Source of all values: a machine-learned model estimating the named method's output, not calculations or measurements. Some random noise has been added.

The capture energy (drop in energy on adding one neutral interstitial to the neutral cluster) for an extra chromium atom between lattice sites trapped by a dopant-vacancy complex of composition Se3V in diamond cubic Si (Fd-3m), according to ML-HSE06, is 1.4 eV.
Question: For one zinc atom in an interstitial position at the interface between amorphous Hf2La2O7 and Si(001) (remark: an idealized interface; a learned potential made the glass), what is the bulk-to-interface segregation energy in ML-r2SCAN? Answer: -1.7 eV.
The pairing energy (neutral defects, positive means attraction) that ML-HSE06 assigns to a pair made of interstitial Li and B at the Al position in theta-aluminium oxide is about 2.5 eV.
Within ML-HSE06, the binding energy (positive if they attract) (between neutral defects) for a Ga_Zn-Au_i pair in zinc-blende ZnS (F-43m) comes to 1.44 eV.
In the ML-HSE06 description of a Pd interstitial complexed with a Cr interstitial in BN (#216), the complex binding energy for neutral pair from neutral constituents (> 0 is attractive) is about 2.94 eV.
We report the ML-HSE06 complex binding energy (neutral defects, positive if bound) for the V_In–Au_i pair in bixbyite In2O3 as 5.9 eV.
When a P dopant on an O site next to a Nb interstitial defect in cuprite Cu2O is treated with ML-HSE06, the association energy (> 0 is attractive) for neutral pair from neutral constituents is 1.84 eV.
